Surrogate-model predictions

m-HfO2, B at a Hf site paired with a F atom at an interstitial site
functional: estimated HSE06
pair binding energy for a Fermi level at mid-gap: 0.47 eV

3C-SiC, one O atom in place of a host Si atom as a nearest neighbour of As occupying one C site
functional: estimated HSE06
binding energy at E_F = the conduction band's bottom: 1.83 eV